Estimates for ideal, clean interfaces

With surrogate r2SCAN+rVV10, we obtain for Fm-3m LaSb(100) on Pm-3n Cr3Si(110) an interfacial work of separation of 2.49 J/m².